None of the values below was calculated or measured; each is a machine-learned estimate of what the named method would yield. Some random noise has been added.

Question: For the vanadium interstitial at the interface of Ge (110) with an overlayer of Ag (fcc) (remark: an idealized interface), what is the segregation energy (negative when the best interface site is more stable than a site inside the semiconductor) in estimated r2SCAN meta-GGA? Answer: -1.8 eV.
The Eb (neutral pair from neutral constituents, positive = bound) that estimated HSE06 hybrid DFT assigns to H on N's site next to interstitial S in h-BN (P63/mmc) is 6.60 eV.
In the case of Cr at the La position complexed with H at the O position in rhombohedral LaAlO3, the binding energy (positive if they attract) (between neutral defects) from estimated HSE06 hybrid DFT is 0.3 eV.
System: a film of Pt (001) on Y2Si2O7 (110) with S impurities at 8.8e14 cm⁻² at the interface (remark: this method failed a lab check: a work of adhesion's change between two substrates); functional: estimated r2SCAN+rVV10; relaxed work of adhesion: 0.4 J/m^2.
Estimated dopant segregation energy (best interface site relative to the semiconductor interior, negative if the interface is preferred) for an interstitial Cr atom at the interface between a-TiZrO4 and Ge (001) (remark: an idealized interface; a learned potential made the glass) (estimated r2SCAN meta-GGA): about -2.1 eV.
Result for interstitial Al next to interstitial Mo in h-BN (P63/mmc), estimated HSE06 hybrid DFT level, binding energy (positive if they attract) (between neutral defects): about 2.4 eV.
Checked the estimated r2SCAN meta-GGA dopant segregation energy (best interface site relative to the semiconductor interior, negative if the interface is preferred) for the Cr3Si/Si (001) interface with one Ge atom in place of a host Si atom (remark: an idealized interface) and got about -0.05 eV.
Estimated r2SCAN meta-GGA puts the interfacial work of separation (both surfaces relaxed, impurity retained by the one that binds it more strongly) for ReB2 (11-20) coated with Sn (100), with Cl at a coverage of 1.17 ML at the boundary (remark: not checked against measurements) at 0.57 J/m^2.
Result for the Ba(Si)–Li(i) center in zinc blende Si0.5Ge0.5 (ordered arrangement of the alloy atoms), estimated HSE06 hybrid DFT level, E_b (positive means attraction) for neutral pair from neutral constituents: 1.9 eV.
In the estimated r2SCAN meta-GGA description of the Bi_Ge substitutional defect at the interface that Ge (001) forms with Zr2Si (remark: an idealized interface), the bulk-to-interface transfer energy (dopant energy at the best interface site minus that in the semiconductor) is -1.7 eV.
Based on estimated HSE06 hybrid DFT, the binding energy Eb (neutral pair from neutral constituents, positive means attraction) for Bi on Si's site next to Se on Si's site in zinc-blende SiGe (F-43m, an ordered alloy) is estimated at 0.3 eV.
When a vacancy of W next to interstitial Cl in 2H-WSe2 (P63/mmc) is treated with estimated HSE06 hybrid DFT, the pair binding energy (neutral defects, > 0 is attractive) is 0.37 eV.
The estimated HSE06 hybrid DFT value of the binding energy (positive if they attract) (between neutral defects) for the H-Cu pair (Hᵢ–Cuᵢ) in zinc-blende Si₀.₅Ge₀.₅ (F4̄3m, modeled as an ordered alloy) is 1.4 eV.
Turning to the Au(i)–Sn(Y) center in cubic Y2O3, the estimated HSE06 hybrid DFT association energy (energy released on pairing) for neutral pair from neutral constituents amounts to 3.2 eV.
Estimated HSE06 hybrid DFT puts the complex binding energy (positive = bound) for neutral defects for an oxygen-site vacancy paired with scandium on the titanium site in anatase TiO₂ (I4₁/amd) at 2.6 eV.
The short answer is that the estimated HSE06 hybrid DFT attachment energy (one extra neutral interstitial joining a neutral cluster, positive if bound) for Si containing an interstitial Li atom attached to a cluster of three As substituted next to a vacancy is 2.0 eV.
For a complex of one vacancy and one C on adjoining lattice sites in germanium with an extra Ti atom between lattice sites attached, the neutral-interstitial binding energy expected from estimated HSE06 hybrid DFT is 4.9 eV.
